Estimates, from a fitted model

Columns: ML-estimated coefficient of linear thermal expansion [10⁻⁶/K]; ML-estimated formation enthalpy [eV atom⁻¹]
Sc<sub>3</sub>Sb<sub>2</sub> 13.3 -1.03
SrBi<sub>2</sub>O<sub>4</sub> 17.7 -1.82
Al<sub>4</sub>GeC<sub>4</sub> 7.4 -0.15
Zr2SN 8.5 -1.87
NaGaSi3O8 9.6 -2.90
Cs<sub>3</sub>NaW<sub>2</sub>S<sub>8</sub> 31.2 -1.09
Ti3IrSe2 11.1 -1.03
Mn<sub>3</sub>Ga<sub>10</sub> 14.6 -0.18
Dy2TeO6 6.9 -2.85
BaB<sub>4</sub>O<sub>6</sub>F<sub>2</sub> 17.1 -3.01
Cr<sub>2</sub>RuO<sub>8</sub> 15.8 -1.43
NaTm(SiO<sub>3</sub>)<sub>2</sub> 8.6 -3.30
BiH<sub>2</sub> 23.1 0.20
Zn<sub>0.79</sub>Ni<sub>0.21</sub>S 8.8 -0.88
Bi<sub>0.31</sub>Y<sub>0.69</sub>PO<sub>4</sub> 8.0 -2.88
FeNi<sub>2</sub>H<sub>6</sub> 17.3 0.02